Estimates, from a fitted model

Columns: ML-estimated electrical resistivity [μΩ cm]; ML-estimated volume per atom [Å³/atom]; ML-estimated bulk modulus [GPa]; ML-estimated formation enthalpy [eV/atom]; ML-estimated thermal conductivity [W m⁻¹ K⁻¹]
HfMnInC: 80 15.0 133 -0.45 13.3
Er7Co2Te2: 230 25 62 -0.72 1.17
Ga$_{8}$Ir$_{2}$Se: 230 18.1 100 -0.41 2.82
CrPdGe (#194): 300 14.7 119 -0.33 4.74
YbSiPt: 73 18.2 140 -1.13 13.2